Crystal & Method & Interfacial energy γ [J/m^2] \\
\hline
ScSn$_{2}$/4H-SiC (000$\bar{1}$) contact & ML-r2SCAN & 1.22 \\
Ni$_{2}$Ga$_{3}$/CdS (0001) contact & ML-r2SCAN & 0.89 \\
Ni$_{3}$Si/Ga$_{2}$AsP (110) contact & ML-r2SCAN & 1.15 \\
MoRh$_{3}$/ZnTe (110) contact & ML-r2SCAN & 1.11 \\
Sc$_{3}$CoC$_{4}$/ZnS (001) contact & ML-r2SCAN & -0.92 \\
Cu/ZnTe (001) contact & ML-r2SCAN & 1.14 \\
V$_{3}$Si/CdS (0001) contact & ML-r2SCAN & 0.24 \\
CaSi/In$_{2}$AsP (110) contact & ML-r2SCAN & -0.52 \\
NbRh$_{3}$/InAlP$_{2}$ (110) contact & ML-r2SCAN & 0.20 \\
PdIn/ZnTe (001) contact & ML-r2SCAN & 0.77 \\
Hf$_{5}$Sn$_{3}$/α-Ga$_{2}$O$_{3}$ (0001) contact & ML-r2SCAN & -3.79 \\
LaIr$_{5}$/H-terminated diamond (111) contact & ML-r2SCAN & -0.02 \\
RhGe/β-Ga$_{2}$O$_{3}$ (100) contact & ML-r2SCAN & 1.83 \\
PdSn/AlN (10$\bar{1}$0) contact & ML-r2SCAN & 2.32 \\
YSn$_{3}$/Cd$_{2}$SeTe (001) contact & ML-r2SCAN & -0.46 \\
ScIr/In$_{2}$AsP (110) contact & ML-r2SCAN & 0.30 \\